Machine-learning estimates, not calculations

rhombohedral RbDyS₂(0001) with a cubic PtSn₂(111) overlayer by ML-predicted r²SCAN+rVV10 (remark: this method failed a lab check: work of separation) -> interfacial work of separation 0.3 J/m^2
hexagonal TaB₂(101̄2) with an orthorhombic FeAl₃Si₂(001) overlayer by ML-predicted r²SCAN+rVV10 -> interfacial work of separation 3.7 J/m^2
cubic La(110) with an orthorhombic ScGe(010) overlayer by ML-predicted r²SCAN+rVV10 -> interfacial work of separation 1.8 J/m^2
Fm-3m LaMg3(111) on P63/mmc Ti3SiC2(0001) by ML-predicted r²SCAN+rVV10 -> interfacial work of separation 3.2 J/m^2
cubic YZn(110) with a tetragonal Ni₃P(100) overlayer by ML-predicted r²SCAN+rVV10 -> interfacial work of separation 3.5 J/m^2
cubic YbIn(110) with a cubic TaN(100) overlayer by ML-predicted r²SCAN+rVV10 -> interfacial work of separation 2 J/m^2
cubic LaMg₃(111) with a hexagonal Ru(0001) overlayer by ML-predicted r²SCAN+rVV10 -> interfacial work of separation 3.3 J/m^2
cubic GaP(110) with an orthorhombic Sb₂S₃(101) overlayer by ML-predicted r²SCAN+rVV10 -> interfacial work of separation 0.8 J/m^2